Surrogate-model predictions

Compound & Theory & Remark & Work of separation [J/m²] \\
\hline
I41/amd Mo2N(100) on Fd-3m LaPt2(110) & ML-predicted r2SCAN+rVV10 & - & 2.7 \\
Pmmn Cu3Ge(001) on I41/a CaWO4(001) & ML-predicted r2SCAN+rVV10 & this method failed a lab check: work of separation & 0.5 \\
α-W(100)/Pt3Te4(0001) interface & ML-predicted r2SCAN+rVV10 & - & 2.5 \\
CuAu(101) on ZnO(10−10) (wurtzite structure) & ML-predicted r2SCAN+rVV10 & this method failed a lab check: a work of adhesion's change between two substrates & 1.4 \\
MgCN2(01-12)/SrTe(100) interface & ML-predicted r2SCAN+rVV10 & - & 0.3 \\
SrNiF6(10-10)/Au2O3(100) interface & ML-predicted r2SCAN+rVV10 & - & 0.4 \\
I4/mcm CoSn2(100) on P21212 Pd7Se4(110) & ML-predicted r2SCAN+rVV10 & - & 2.4 \\
Bi4Ge3O12(110)/K2S(110) interface & ML-predicted r2SCAN+rVV10 & - & 1.2 \\